According to ML-r2SCAN+rVV10, amorphous Si62Sc24Cu9B5 oxynitride with 41% N (remark: a learned potential made the glass) has an energy of formation of -2.22 eV per atom.
At the ML-r2SCAN+rVV10 level, Si11Sb58Te31 glass (at.%) (remark: a learned potential made the glass) shows an energy of formation of 0.08 eV per atom.
At the ML-r2SCAN+rVV10 level, Ga2O3–In2O3–ZnO–MgO glass (25.2 mol% Ga2O3, 23 mol% In2O3, 31.1 mol% ZnO, 20.7 mol% MgO) (remark: a learned potential made the glass) shows an energy of formation of -1.95 eV per atom.
According to ML-r2SCAN, W3Si45B52 glass (at.%) (remark: a learned potential made the glass) has an energy of formation of 0.24 eV per atom.
According to ML-r2SCAN, Co66Nb16Si18 glass (at.%) (remark: a learned potential made the glass) has an energy of formation of -0.11 eV per atom.
According to ML-r2SCAN+rVV10, amorphous Zn63Ca17B15Si5 oxide (remark: a learned potential made the glass) has an energy of formation of -2.12 eV per atom.
At the ML-r2SCAN+rVV10 level, Al2O3–SiO2–HfO2 glass (40.8 mol% Al2O3, 31 mol% SiO2, 28.2 mol% HfO2) (remark: a learned potential made the glass) shows an energy of formation of -3.26 eV per atom.
At the ML-r2SCAN+rVV10 level, La24As28Te9Se39 glass (at.%) (remark: a learned potential made the glass) shows an energy of formation of -0.90 eV per atom.
At the ML-r2SCAN+rVV10 level, Ta76B14O3H7 glass (at.%, 2.140 g/cc) (remark: a learned potential made the glass) shows an energy of formation of -0.05 eV per atom.
According to ML-r2SCAN+rVV10, La2O3–TiO2–BaO glass (29 mol% La2O3, 41.3 mol% TiO2, 29.7 mol% BaO) (remark: a learned potential made the glass) has an energy of formation of -3.52 eV per atom.
At the ML-r2SCAN+rVV10 level, amorphous Zr62Mg38 oxynitride with 7% N (remark: a learned potential made the glass) shows an energy of formation of -3.28 eV per atom.
At the ML-r2SCAN level, Fe61Si7B10P22 glass (at.%) (remark: a learned potential made the glass) shows an energy of formation of -0.10 eV per atom.